Machine-learning estimates for real and hypothetical materials (not simulated directly)

We ran ML-r²SCAN+rVV10 shifted to the HSE06 gap on rhombohedral Mg₃As₂ (space group R-3c, #167) and found that its index of refraction at 589 nm for light polarized perpendicular to the c-axis is 3.3.
When hexagonal Ho₃LiGeS₇ (space group P6₃, #173) is calculated with ML-r²SCAN+rVV10 shifted to the HSE06 gap, the index of refraction at 589 nm for light polarized perpendicular to the c-axis is 2.7.
When trigonal AgHgBrI (space group P3m1, #156) is calculated with ML-r²SCAN+rVV10 shifted to the HSE06 gap, the index of refraction at 589 nm for light polarized perpendicular to the c-axis is 2.4.
We ran ML-r²SCAN+rVV10 shifted to the HSE06 gap on trigonal AgC₂N₃ (space group P3₁21, #152) and found that its index of refraction at 589 nm for light polarized perpendicular to the c-axis is 1.9.
When trigonal V₂LuK₂RbO₈ (space group P-3m1, #164) is calculated with ML-r²SCAN shifted to the HSE06 gap, the index of refraction at 589 nm for light polarized perpendicular to the c-axis is 1.9.
When trigonal Sr₃SeS₂ (space group P-3m1, #164) is calculated with ML-r²SCAN+rVV10 shifted to the HSE06 gap, the index of refraction at 589 nm for light polarized perpendicular to the c-axis is 2.2.
When tetragonal ZrRbFr₂OI₅ (space group I4mm, #107) is calculated with ML-r²SCAN shifted to the HSE06 gap, the index of refraction at 589 nm for light polarized perpendicular to the c-axis is 2.0.
When tetragonal NpK₂Cl₆ (space group P4₂/mnm, #136) is calculated with ML-r²SCAN+rVV10 shifted to the HSE06 gap, the index of refraction at 589 nm for light polarized perpendicular to the c-axis is 1.7.
When rhombohedral CaK₃Rb₃Br₈ (space group R-3m, #166) is calculated with ML-r²SCAN+rVV10 shifted to the HSE06 gap, the index of refraction at 589 nm for light polarized perpendicular to the c-axis is 1.6.
When tetragonal TlYTa₂O₈ (space group I-4m2, #119) is calculated with ML-r²SCAN shifted to the HSE06 gap, the index of refraction at 589 nm for light polarized perpendicular to the c-axis is 2.1.
We ran ML-r²SCAN shifted to the HSE06 gap on rhombohedral Zr₃Mg₂O₈ (space group R-3m, #166) and found that its index of refraction at 589 nm for light polarized perpendicular to the c-axis is 2.0.
We ran ML-r²SCAN+U shifted to the HSE06 gap on tetragonal Cu₄OF₆ (space group P4₂/nmc, #137) and found that its index of refraction at 589 nm for light polarized perpendicular to the c-axis is 1.7.
When tetragonal WOsK₂O₆ (space group I4/mmm, #139) is calculated with ML-r²SCAN+U shifted to the HSE06 gap, the index of refraction at 589 nm for light polarized perpendicular to the c-axis is 3.3.
When Rb2CuFeF6 (space group I-4m2) is calculated with ML-r²SCAN shifted to the HSE06 gap, the index of refraction at 589 nm for light polarized perpendicular to the c-axis is 1.9.
We ran ML-r²SCAN+rVV10 shifted to the HSE06 gap on hexagonal Sr₅Se₃SO (space group P-6m2, #187) and found that its index of refraction at 589 nm for light polarized perpendicular to the c-axis is 2.2.
We ran ML-r²SCAN+rVV10 shifted to the HSE06 gap on Tl3AsTe3 (space group R3m) and found that its index of refraction at 589 nm for light polarized perpendicular to the c-axis is 5.0.
When Ca3Cd3SnO8 (space group R-3m) is calculated with ML-r²SCAN shifted to the HSE06 gap, the index of refraction at 589 nm for light polarized perpendicular to the c-axis is 2.0.
We ran ML-r²SCAN+U shifted to the HSE06 gap on Zn7NiO8 (space group P4/mmm) and found that its index of refraction at 589 nm for light polarized perpendicular to the c-axis is 2.1.
When trigonal Sr₉Ba₃H₄Br₂N₆ (space group P-3m1, #164) is calculated with ML-r²SCAN shifted to the HSE06 gap, the index of refraction at 589 nm for light polarized perpendicular to the c-axis is 2.4.
When rhombohedral Y₂RbKS₄ (space group R-3m, #166) is calculated with ML-r²SCAN+rVV10 shifted to the HSE06 gap, the index of refraction at 589 nm for light polarized perpendicular to the c-axis is 2.3.
We ran ML-r²SCAN shifted to the HSE06 gap on LiGdO2 (space group I41/amd) and found that its index of refraction at 589 nm for light polarized perpendicular to the c-axis is 1.9.
When Ba2Cu2CoO2Se2 (space group I4/mmm) is calculated with ML-r²SCAN shifted to the HSE06 gap, the index of refraction at 589 nm for light polarized perpendicular to the c-axis is 2.7.
We ran ML-r²SCAN+U shifted to the HSE06 gap on BaCa3Mn2O8 (space group P4mm) and found that its index of refraction at 589 nm for light polarized perpendicular to the c-axis is 2.4.
When tetragonal Th₂SbOAs (space group I-4m2, #119) is calculated with ML-r²SCAN shifted to the HSE06 gap, the index of refraction at 589 nm for light polarized perpendicular to the c-axis is 3.7.
We ran ML-r²SCAN+rVV10 shifted to the HSE06 gap on Sr6N3IBr2 (space group P-3m1) and found that its index of refraction at 589 nm for light polarized perpendicular to the c-axis is 2.3.
When PtPdUO6 (space group P-31c) is calculated with ML-r²SCAN+U shifted to the HSE06 gap, the index of refraction at 589 nm for light polarized perpendicular to the c-axis is 3.2.
When tetragonal Cr₈Fe₃CuO₁₆ (space group P-4m2, #115) is calculated with ML-r²SCAN+U shifted to the HSE06 gap, the index of refraction at 589 nm for light polarized perpendicular to the c-axis is 2.3.
When Sr3TeSe2 (space group P-3m1) is calculated with ML-r²SCAN+rVV10 shifted to the HSE06 gap, the index of refraction at 589 nm for light polarized perpendicular to the c-axis is 2.4.
When trigonal MnBiCsCl₆ (space group P-31c, #163) is calculated with ML-r²SCAN+U+rVV10 shifted to the HSE06 gap, the index of refraction at 589 nm for light polarized perpendicular to the c-axis is 1.8.
We ran ML-r²SCAN+rVV10 shifted to the HSE06 gap on trigonal AgLiI₂ (space group P3m1, #156) and found that its index of refraction at 589 nm for light polarized perpendicular to the c-axis is 2.0.
We ran ML-r²SCAN shifted to the HSE06 gap on rhombohedral PbSr₂Li₆O₆ (space group R-3, #148) and found that its index of refraction at 589 nm for light polarized perpendicular to the c-axis is 2.0.
When Sr2CrNbO6 (space group I4/m) is calculated with ML-r²SCAN+U shifted to the HSE06 gap, the index of refraction at 589 nm for light polarized perpendicular to the c-axis is 2.2.